compound & method & mass density ρ$_{m}$ [g/cm^3] \\
\hline
non-crystalline Se-Ge (22 at.% Ge, balance Se) & an ML model of a learned potential & 3.93 \\
amorphous As56In10Te34 & an ML model of a learned potential & 5.24 \\